Machine-learning estimates, not calculations

BN [F-43m], nearest-neighbor pair of Sb at a B site and S replacing a N atom / ML-HSE06 (remark: shallow levels aren't counted) / location of ε(+1/0) above the valence band edge 4.5 eV
monoclinic HfO2 [P21/c], complex of phosphorus substituting for hafnium and a hydrogen interstitial / ML-HSE06 (remark: shallow levels aren't counted) / E(0/-2) − E_VBM 4.5 eV
rutile SnO2 [P42/mnm], one H atom in an interstitial position and S at a site normally held by O on neighbouring sites / surrogate HSE06 (remark: shallow levels aren't counted) / ε(+5/+3) above the valence band maximum 0.56 eV
beta-Ga2O3, C atom occupying a Ga site paired with a Sn_Ga substitution / surrogate HSE06 (remark: shallow levels aren't counted) / (+3/+2) level measured from the valence band maximum 0.03 eV
rutile GeO2, complex of substitutional Ga on the Ge sublattice and Zn replacing a Ge atom / ML-HSE06 (remark: shallow levels aren't counted) / transition level above valence band (-1/-2) 1.3 eV
HfZrO4 [Pc], 1NN complex of the Co_i defect with La substituting for Hf, an ordered alloy / estimated HSE06 (remark: shallow levels aren't counted) / thermodynamic +3/+2 level above the valence band 0.98 eV
zinc-blende BAs, 1NN complex of a single C atom replacing As with the Cl_As substitutional defect / estimated HSE06 (remark: shallow levels aren't counted) / position of the 0/-1 level above the VBM 1.63 eV
sapphire (Al2O3), Fe on the Al site next to an extra, interstitial K atom / ML-estimated HSE06 (remark: shallow levels aren't counted) / -1/-2 level, VBM-referenced 8.03 eV
cubic diamond (C), Al on a lattice site paired with vanadium on a lattice site / estimated HSE06 (remark: shallow levels aren't counted) / (+/0) thermodynamic transition level above the valence band edge 1.21 eV
zinc-blende ZnSe, F_Se-C_i complex / ML-HSE06 (remark: shallow levels aren't counted) / (+2/+1) level measured from the valence band maximum 0.16 eV
wurtzite GaN, Cu_Ga substitutional defect immediately neighbouring a single Mg atom replacing Ga / ML-estimated HSE06 (remark: shallow levels aren't counted) / ε(0/-1) − E_V 0.38 eV
2H-MoS2 [P63/mmc], 1NN complex of one Nb atom in place of a host Mo atom with a single Ba atom replacing Mo / ML-predicted HSE06 (remark: shallow levels aren't counted) / thermodynamic charge transition level (0/-1) from the valence band 0.24 eV
zinc-blende GaAs, O on As's site next to Ta on Ga's site / surrogate HSE06 (remark: shallow levels aren't counted) / thermodynamic charge transition level (0/-1) from the valence band 1.14 eV
quartz (SiO2) [P3221], barium on the silicon site paired with sulfur substituting for oxygen / estimated HSE06 (remark: shallow levels aren't counted) / (+1/0) level measured from the valence band maximum 2.76 eV
bixbyite In2O3, Cl-on-O substitution in the first coordination shell of interstitial O / estimated HSE06 (remark: shallow levels aren't counted) / E(+1/-1) − E_VBM 1.83 eV
zinc-blende GaP, complex of a Be_i interstitial and interstitial C / ML-predicted HSE06 (remark: shallow levels aren't counted) / thermodynamic charge transition level (0/-2) from the valence band 2.14 eV
tetragonal SrTiO3, nearest-neighbour pair of Mn occupying one Sr site and Sn occupying one Ti site / ML-estimated HSE06 (remark: shallow levels aren't counted) / location of ε(-1/-2) above the valence band edge 3.32 eV
rutile TiO2, Re on the Ti sublattice and a single Be atom replacing Ti on neighbouring sites / ML-HSE06 (remark: shallow levels aren't counted) / transition level above valence band (+4/+3) 0.15 eV
diamond cubic Si [Fd-3m], Ag on Si's site next to interstitial vanadium (V, which isn't a vacancy) / ML-HSE06 (remark: shallow levels aren't counted) / E(0/-1) - E_VBM 0.92 eV
ceria (CeO2), C_O-Fe_i pair / estimated HSE06 (remark: shallow levels aren't counted) / -1/-2 ionization level above the VBM 3.4 eV
sinoite (Si2N2O), P occupying one Si site as a nearest neighbour of a single Ge atom replacing Si / surrogate HSE06 (remark: shallow levels aren't counted) / transition level above valence band (+1/-1) 4.34 eV
wurtzite ZnO, nearest-neighbour pair of one Ga atom in place of a host Zn atom and the Be interstitial / estimated HSE06 (remark: shallow levels aren't counted) / +3/+1 level relative to the VBM 2.35 eV
zinc-blende InP, Mn atom at an interstitial site beside O replacing a P atom / estimated HSE06 (remark: shallow levels aren't counted) / +2/+1 thermodynamic level (from VBM) 0.56 eV
crystalline InGaZnO4, with Ga and Zn ordered in rows, Mn occupying one Ga site immediately neighbouring the In-on-Ga substitution / ML-predicted HSE06 (remark: shallow levels aren't counted) / +1/0 charge-state transition energy above the VBM 1.14 eV